Predictions of a model fitted to DFT for possibly hypothetical materials

ML-r2SCAN+rVV10 predicts that triclinic C20H22Mo2N2O8 (space group P-1) has a spacing between the uppermost valence band and the next one of like spin of 0.059 eV.
ML-r2SCAN predicts that triclinic CoLa2S5Sr (space group P-1) has a spacing between the uppermost valence band and the next one of like spin of 0.043 eV.
ML-r2SCAN+U gives Ba3CaMn2O8 (space group Ima2) a spacing between the uppermost valence band and the next one of like spin of 0.007 eV.
ML-r2SCAN+rVV10 predicts that RaSr2MnS4 (space group Cmcm) has a spacing between the uppermost valence band and the next one of like spin of 0.004 eV.
ML-r2SCAN+U gives triclinic As6Fe4HO25Sr2Tl (space group P-1) a spacing between the uppermost valence band and the next one of like spin of 0.021 eV.
ML-r2SCAN+rVV10 gives CuC10As3H9Cl2 (space group Pbcm) a spacing between the uppermost valence band and the next one of like spin of 0.004 eV.
ML-r2SCAN+U+rVV10 gives MgMnFe2O5 (space group P21) a spacing between the uppermost valence band and the next one of like spin of 0.014 eV.
ML-r2SCAN predicts that orthorhombic MgMoO3 (space group P222_1) has a spacing between the uppermost valence band and the next one of like spin of 0.007 eV.
ML-r2SCAN+rVV10 predicts that monoclinic AgF6KV (space group C2) has a spacing between the uppermost valence band and the next one of like spin of 0.620 eV.
ML-r2SCAN+U predicts that orthorhombic GeMo2O6 (space group Pnnm) has a spacing between the uppermost valence band and the next one of like spin of 0.013 eV.
ML-r2SCAN+U+rVV10 predicts that triclinic CaF12V2 (space group P-1) has a spacing between the uppermost valence band and the next one of like spin of 0.004 eV.
ML-r2SCAN+U gives Ca4MnMo3O10 (space group P21/c) a spacing between the uppermost valence band and the next one of like spin of 0.004 eV.
ML-r2SCAN gives trigonal CaCuF6Mg (space group P-31c) a spacing between the uppermost valence band and the next one of like spin of 0.000 eV.
ML-r2SCAN+U gives triclinic Fe4Mo4O19 (space group P1) a spacing between the uppermost valence band and the next one of like spin of 0.124 eV.
ML-r2SCAN+rVV10 predicts that monoclinic H2MnO2 (space group C2/m) has a spacing between the uppermost valence band and the next one of like spin of 0.168 eV.
ML-r2SCAN predicts that cubic F6Fr2GdLi (space group Fm-3m) has a spacing between the uppermost valence band and the next one of like spin of 0.000 eV.
ML-r2SCAN+U+rVV10 gives Mn2VF6 (space group C2/m) a spacing between the uppermost valence band and the next one of like spin of 0.049 eV.
ML-r2SCAN gives triclinic Cu4NiS7Si2 (space group P1) a spacing between the uppermost valence band and the next one of like spin of 0.062 eV.
ML-r2SCAN+rVV10 predicts that trigonal CGd2I2 (space group P-3m1) has a spacing between the uppermost valence band and the next one of like spin of 0.002 eV.
ML-r2SCAN+rVV10 predicts that monoclinic AlF12IrXe (space group Cc) has a spacing between the uppermost valence band and the next one of like spin of 0.006 eV.
ML-r2SCAN+rVV10 gives triclinic C12H10CoBi4O6V2 (space group P-1) a spacing between the uppermost valence band and the next one of like spin of 0.093 eV.
ML-r2SCAN+U predicts that rhombohedral FeGeMg2O6 (space group R3) has a spacing between the uppermost valence band and the next one of like spin of 0.331 eV.
ML-r2SCAN+rVV10 gives orthorhombic BiEu2Na3Sb2Sr (space group Amm2) a spacing between the uppermost valence band and the next one of like spin of 0.003 eV.
ML-r2SCAN+U+rVV10 predicts that cubic Br20Cs4Tl6VW2 (space group Fm-3m) has a spacing between the uppermost valence band and the next one of like spin of 0.026 eV.
ML-r2SCAN+U predicts that trigonal AcNiO6Re (space group P312) has a spacing between the uppermost valence band and the next one of like spin of 0.101 eV.
ML-r2SCAN+U gives monoclinic FeK4Se3 (space group Cc) a spacing between the uppermost valence band and the next one of like spin of 0.019 eV.
ML-r2SCAN+rVV10 predicts that trigonal CoH25C23N15 (space group P321) has a spacing between the uppermost valence band and the next one of like spin of 0.050 eV.
ML-r2SCAN+rVV10 gives monoclinic Br2CdCu2O8Po3 (space group P2/c) a spacing between the uppermost valence band and the next one of like spin of 0.004 eV.
ML-r2SCAN+U gives monoclinic Ag2CuFeO4 (space group P2/m) a spacing between the uppermost valence band and the next one of like spin of 0.044 eV.
ML-r2SCAN+U predicts that triclinic Bi3Fe16O32 (space group P1) has a spacing between the uppermost valence band and the next one of like spin of 0.165 eV.
ML-r2SCAN predicts that monoclinic BaTe3V (space group Cc) has a spacing between the uppermost valence band and the next one of like spin of 0.033 eV.
ML-r2SCAN gives monoclinic CuNdO6SbSr (space group Pc) a spacing between the uppermost valence band and the next one of like spin of 0.004 eV.